1. Sc3AsO6 (010) in P2_1/c: ML-r2SCAN+rVV10 ionization potential 6.07 eV
2. Sr5Si2Te2CN6 (100) in Imma: ML-r2SCAN+rVV10 ionization potential 3.85 eV
3. Zn3P2S8 (111) in C2: ML-DFT (r2SCAN) ionization potential 6.25 eV
4. CsLiMgS2 (101) in I-4m2: ML-r2SCAN+rVV10 ionization potential 4.39 eV
5. Co2O3 (100) in P2_1/c: ML-r2SCAN+rVV10 ionization potential 6.01 eV
6. ordered Na2PdTe0.25S1.75 (12-1) in Pm: ML-DFT (r2SCAN) ionization potential 4.13 eV
7. K2V4Mo2O17 in P-3m1, (0001) surface: ML-DFT (r2SCAN) ionization potential 6.93 eV
8. In2GeTe4 in R-3m, (01-12) surface: ML-DFT (r2SCAN) ionization potential 5.02 eV
9. NaSr2Nb5O10 (121) in Pmc2_1: ML-DFT (r2SCAN) ionization potential 3.07 eV
10. CsCa2Cl5 in Cmmm, (100) surface: ML-r2SCAN+rVV10 ionization potential 6.96 eV
11. Na2AgAlAs2 (010) in Ibam: ML-DFT (r2SCAN) ionization potential 2.81 eV
12. TlMgB5O10 in P21/c, (101) surface: ML-r2SCAN+U+rVV10 ionization potential 6.92 eV
13. TlNi2AgSnS5 (121) in Pmm2: ML-r2SCAN+rVV10 ionization potential 5.40 eV
14. Ba4CdO5 in I4/m, (001) surface: ML-DFT (r2SCAN) ionization potential 3.24 eV
15. Sr3Al7CuAs6N2 (512) in Cm: ML-DFT (r2SCAN) ionization potential 3.99 eV
16. Sm6WO12 (11-20) in R-3: ML-DFT (r2SCAN) (remark: 4f levels left out) ionization potential 4.28 eV
17. TlO2Cl2 (100) in C2/m: ML-r2SCAN+rVV10 ionization potential 7.15 eV
18. K3GdI3Cl3 (01-12) in R3: ML-r2SCAN+rVV10 ionization potential 6.08 eV
19. ZrGe2O6 (211) in Pbcn: ML-DFT (r2SCAN) ionization potential 7.44 eV
20. Ge2Se3 (0001) in P-31m: ML-r2SCAN+rVV10 ionization potential 5.86 eV
21. ordered Hg0.5Cd0.5SiP2 (010) in Pc: ML-DFT (r2SCAN) ionization potential 5.58 eV
22. AgBi2O4 (001) in P4/ncc: ML-DFT (r2SCAN) ionization potential 4.66 eV
23. ordered Hg0.2Zn0.8Te (210) in I-4: ML-DFT (r2SCAN) ionization potential 5.37 eV
24. AgGaS2 (110) in I-42d: ML-DFT (r2SCAN) ionization potential 6.22 eV
25. LiTbS2 (10-11) in R-3: ML-r2SCAN+D4 (remark: 4f levels left out) ionization potential 5.63 eV
26. Ba2ZnO3 in C2/m, (131) surface: ML-DFT (r2SCAN) ionization potential 3.51 eV
27. Sr2ZrGe8O20 (001) in I422: ML-DFT (r2SCAN) ionization potential 5.05 eV
28. Ga3AsS3 (230) in Pmn2_1: ML-r2SCAN+rVV10 ionization potential 6.22 eV
29. Ca15Mg6P4As2S12 (001) in C2/m: ML-r2SCAN+rVV10 ionization potential 3.79 eV
30. ordered Ca3CdSe0.5S3.5 (11-20) in P3m1: ML-DFT (r2SCAN) ionization potential 4.97 eV
31. LaOBr (100) in Pnma: ML-r2SCAN+rVV10 ionization potential 7.12 eV
32. Be6BCl3F12 (001) in P2/m: ML-DFT (r2SCAN) ionization potential 8.12 eV